1. AsTa$_3$ (space group Pm$\bar{3}$n, no. 223), As–Ta antisite pair, charge: 0: ML-r2SCAN meta-GGA ΔE for site exchange of a nearby atom pair 2.43 eV
2. ordered V$_2$W$_{0.5}$Mo$_{0.5}$ (space group F$\bar{4}$3m, no. 216), V–W antisite pair, charge: 0: ML-r2SCAN meta-GGA ΔE for site exchange of a nearby atom pair 0.10 eV